Estimated by a model fitted to DFT

Crystal, Symmetry, System, Method, Remark, Result
4H-silicon carbide, -, nearest-neighbor Ti(Si)–Cr(i) pair, surrogate hybrid DFT (HSE06), shallow levels aren't counted, acceptor level (-1/0) above Ev 2.98 eV
cubic yttrium oxide, Ia-3, nearest-neighbor Ca(Y)–Zn(Y) pair, ML-predicted hybrid DFT (HSE06), -, "binding energy (Ca(Y)^{-1} + Zn(Y)^{0} -> (Ca(Y)–Zn(Y))^{-1}, energy released on pairing) 0.27 eV"
orthorhombic disilicon dinitride oxide, Cmc2_1, "vacancy-assisted diffusion of substitutional carbon on nitrogen sites, 2+ charge state", ML-hybrid DFT (HSE06), -, migration barrier 3.96 eV
rutile SnO2, P42/mnm, Hf on Sn's site next to P on Sn's site, ML-hybrid DFT (HSE06), -, "binding energy (Hf(Sn)^{+1} + P(Sn)^{+1} -> (Hf(Sn)–P(Sn))^{+2}, energy released on pairing) 0.28 eV"
zinc-blende SiGe, F-43m, "nearest-neighbor P(Si)–Se(Ge) pair, ordered alloy", estimated hybrid DFT (HSE06), -, "binding energy (neutral pair from neutral constituents, energy released on pairing) 0.95 eV"
monoclinic ZrO2, P21/c, As on O's site next to Sn on Zr's site, ML-estimated hybrid DFT (HSE06), -, "binding energy (As(O)^{+3} + Sn(Zr)^{0} -> (As(O)–Sn(Zr))^{+3}, energy released on pairing) 0.85 eV"
wurtzite gallium nitride, P6_3mc, nearest-neighbor Se(N)–Zn(Ga) pair, surrogate hybrid DFT (HSE06), -, "binding energy (Se(N)^{+1} + Zn(Ga)^{-1} -> (Se(N)–Zn(Ga))^{0}, energy released on pairing) 0.83 eV"
HZO, Pc, "nearest-neighbor Cd(Zr)–Te(O) pair, ordered alloy", surrogate hybrid DFT (HSE06), -, "binding energy (Fermi level at the host's own trapped hole's level, energy released on pairing) 2.45 eV"